formula; functional; unrelaxed W_sep [J/m2]
GeS monolayer/Rh(111) interface; ML-r2SCAN+rVV10; 2.50
GaS monolayer/Ru(10-11) interface; ML-r2SCAN+rVV10; 1.32